Surrogate-model predictions

Q: What does ML-predicted r²SCAN+rVV10 give for bct In(110)/tetragonal TiAlN₂(110) [rock salt (100)]?
A: The work of separation is 0.83 J/m².

Task: estimate the ML-predicted r²SCAN+rVV10 result for Pm-3m TmIn3(110) on Cmcm Pd3S(001).
Answer: work of separation 3.21 J/m²

Task: estimate the ML-predicted r²SCAN+rVV10 result for R-3m B6As(0001) on Fm-3m SrSe(100).
Answer: work of separation 0.9 J/m²

Q: What does ML-predicted r²SCAN+rVV10 give for rhombohedral RbDyO₂(0001)/tetragonal MgSiAs₂(100)?
A: The work of separation is 0.38 J/m².

Task: estimate the ML-predicted r²SCAN+rVV10 result for trigonal PtSe₂(0001)/rhombohedral Ca₂PI(0001) (remark: this method failed a lab check: work of separation).
Answer: work of separation 0.17 J/m²

Task: estimate the ML-predicted r²SCAN+rVV10 result for L12-ordered CuAu₃(111)/SiO₂(101) (I4̄2d) (remark: this method failed a lab check: work of separation).
Answer: work of separation 1.75 J/m²

Q: What does ML-predicted r²SCAN+rVV10 give for hexagonal Ti₂AlC(0001)/rhombohedral Sr₃P₂O₈(011̄2) (remark: this method failed a lab check: work of separation)?
A: The work of separation is 1.35 J/m².

Q: What does ML-predicted r²SCAN+rVV10 give for cubic Ir(110)/trigonal CaMg₂As₂(0001) (remark: this method failed a lab check: work of separation)?
A: The work of separation is 2.91 J/m².

Q: What does ML-predicted r²SCAN+rVV10 give for Pm-3m TmIn3(110) on Pm-3m KMgF3(110) (remark: this method failed a lab check: work of separation)?
A: The work of separation is 0.89 J/m².

Q: What does ML-predicted r²SCAN+rVV10 give for orthorhombic Sr₂Ta₂O₇(010)/tetragonal InGaP₂(100) [zincblende (110)]?
A: The work of separation is 0.87 J/m².

Q: What does ML-predicted r²SCAN+rVV10 give for orthorhombic Ta₃S₂(010)/rutile-type IrO₂(101)?
A: The work of separation is 0.54 J/m².

Task: estimate the ML-predicted r²SCAN+rVV10 result for orthorhombic Ru₂Si(100)/A15 W(111).
Answer: work of separation 7.16 J/m²

Q: What does ML-predicted r²SCAN+rVV10 give for face-centered cubic Pd(111)/full-Heusler Co₂MnSn(111)?
A: The work of separation is 4.21 J/m².

Task: estimate the ML-predicted r²SCAN+rVV10 result for Pnma HfSi(001) on F-43m CuCl(110) (remark: this method failed a lab check: work of separation).
Answer: work of separation 1.77 J/m²

Q: What does ML-predicted r²SCAN+rVV10 give for Na(110) on BaWO4(101) (scheelite structure) (remark: this method failed a lab check: a work of adhesion's change between two substrates)?
A: The work of separation is 0.52 J/m².

Q: What does ML-predicted r²SCAN+rVV10 give for monoclinic Ni₃Sn₄(100)/trigonal Pr₂O₃(0001) (remark: this method failed a lab check: work of separation)?
A: The work of separation is 1.39 J/m².

Task: estimate the ML-predicted r²SCAN+rVV10 result for TaN(101̄0) (P6̄2m)/rhombohedral RbSmSe₂(101̄4) (remark: this method failed a lab check: work of separation).
Answer: work of separation 1.72 J/m²

Q: What does ML-predicted r²SCAN+rVV10 give for the Pt₃Sn(111)/SrVO₃(110) interface (remark: this method has passed no lab check, and failed one on pairs that react)?
A: The work of separation is 0.9 J/m².

Task: estimate the ML-predicted r²SCAN+rVV10 result for Pnnm InS(101) on Fm-3m Rb2PtCl6(111).
Answer: work of separation 0.37 J/m²

Q: What does ML-predicted r²SCAN+rVV10 give for the TiAl(101)/Si-terminated V₃Si(111) interface (remark: this method has passed no lab check, and failed one on pairs that react)?
A: The work of separation is 3.5 J/m².

Q: What does ML-predicted r²SCAN+rVV10 give for fcc Cu(100)/rutile-type RuO₂(100)?
A: The work of separation is 1.99 J/m².

Q: What does ML-predicted r²SCAN+rVV10 give for orthorhombic perovskite NdRhO₃(100)/B3 AlSb(110)?
A: The work of separation is 1.99 J/m².

Task: estimate the ML-predicted r²SCAN+rVV10 result for P-6m2 NbN(10-10) on R-3m Pt3Te4(0001).
Answer: work of separation 0.46 J/m²

Task: estimate the ML-predicted r²SCAN+rVV10 result for P63/mmc Zr2InN(0001) on F-43m GaAs(100) (remark: this method failed a lab check: work of separation).
Answer: work of separation 3.1 J/m²